Surrogate-model predictions

Q: What does ML-r2SCAN+rVV10 give for R-3m B6P(10-11) on P3m1 CuScS2(11-20)?
A: The work of separation is 1.99 J/m².